ML-r2SCAN + SOC gives Si3As6Se7S14 (space group P-3) a conduction spin splitting coefficient α of 0.0000 eV Å.